Task: estimate the ML-RPBE result for the (0001) surface of Ga(OH)3 in R-3.
Answer: OH adsorption energy (RPBE) 2.20 eV

Task: estimate the ML-r²SCAN+rVV10 result for OsScTe$_3$ in P31m, trigonal.
Answer: elastic shear modulus 23.3 GPa

Q: What does ML-r²SCAN+rVV10 with HSE06 band edges give for CdAs$_2$O$_6$(10$\bar{1}$0) covered by ScPt$_3$(100) (remark: this method failed a lab check)?
A: The barrier height Φ$_{Bn}$ is 0.36 eV.

Task: estimate the ML-r²SCAN+rVV10 result for glassy Se$_{63}$Ge$_{20}$Sb$_{17}$ (remark: a learned potential made the glass).
Answer: mass density 4.59 g/cm³